Estimates from a network trained on simulations for possibly hypothetical materials (not calculations).

Compound; Symmetry; Functional; Hole effective mass m_p* [m0]
Cu2SiSe3; Cmc21; ML-r2SCAN; 0.74